Within ML-r2SCAN meta-GGA, VGa7Si8Ag24O40 (P2_1, monoclinic) is found to have a static dielectric constant of 10.2.